junction between ZnSe₁₋ₓTeₓ (x = 0.6875) and AlAs (substrate: In₀.₁₈₇₅Al₀.₈₁₂₅P(110)) | ML-HSE06 + SOC (remark: this method failed a lab check) | valence band offset Ev(first layer) − Ev(second layer) 0.57 eV
junction between In₀.₁₂₅Al₀.₀₆₂₅Ga₀.₈₁₂₅As and In₀.₀₆₂₅Al₀.₃₁₂₅Ga₀.₆₂₅P (substrate: GaAs(001)) | ML-HSE06 + SOC (remark: this method failed a lab check) | valence band offset Ev(first layer) − Ev(second layer) 0.51 eV
In0.9375Ga0.0625As0.9375Sb0.0625/In0.25Ga0.75As on GaSb(110) | ML-HSE06 + SOC (remark: this method failed a lab check) | valence band offset Ev(first layer) − Ev(second layer) -0.14 eV
junction between Al₀.₃₁₂₅Ga₀.₆₈₇₅As₀.₆₈₇₅P₀.₃₁₂₅ and Ge (substrate: Ge(110)) | ML-HSE06 + SOC (remark: this method failed a lab check) | valence band offset Ev(first layer) − Ev(second layer) -0.90 eV
junction between GaAs and HgS (substrate: Ge(110)) | ML-HSE06 + SOC (remark: this method failed a lab check) | valence band offset Ev(first layer) − Ev(second layer) 0.41 eV
junction between AlN and In₀.₂₅Al₀.₄₃₇₅Ga₀.₃₁₂₅N (substrate: Al₀.₅Ga₀.₅N(101̄0)) | ML-HSE06 + SOC (remark: this method failed a lab check) | valence band offset Ev(first layer) − Ev(second layer) -0.78 eV
junction between InₓAl₁₋ₓAs (x = 0.375) and GaAs₁₋ₓSbₓ (x = 0.75) (substrate: InP(110)) | ML-HSE06 + SOC (remark: this method failed a lab check) | valence band offset Ev(first layer) − Ev(second layer) -0.97 eV
junction between GaAs₁₋ₓSbₓ (x = 0.1875) and In₀.₁₈₇₅Al₀.₁₈₇₅Ga₀.₆₂₅As (substrate: GaSb(001)) | ML-HSE06 + SOC (remark: this method failed a lab check) | valence band offset Ev(first layer) − Ev(second layer) 0.23 eV
junction between Ge and Zn₀.₂₅Mg₀.₇₅S₀.₈₇₅Te₀.₁₂₅ (substrate: AlAs₀.₁₈₇₅P₀.₈₁₂₅(001)) | ML-HSE06 + SOC (remark: this method failed a lab check) | valence band offset Ev(first layer) − Ev(second layer) 2.12 eV
InP/MgS0.375Se0.3125Te0.3125 on InP(001) | ML-HSE06 + SOC (remark: this method failed a lab check) | valence band offset Ev(first layer) − Ev(second layer) 0.54 eV
junction between Si₁₋ₓGeₓ (x = 0.6875) and Si₁₋ₓSnₓ (x = 0.09375) (substrate: Si(110)) | ML-HSE06 + SOC (remark: this method failed a lab check) | valence band offset Ev(first layer) − Ev(second layer) 0.33 eV
junction between GaAs₁₋ₓPₓ (x = 0.1875) and InₓGa₁₋ₓP (x = 0.3125) (substrate: GaP(110)) | ML-HSE06 + SOC (remark: this method failed a lab check) | valence band offset Ev(first layer) − Ev(second layer) 0.43 eV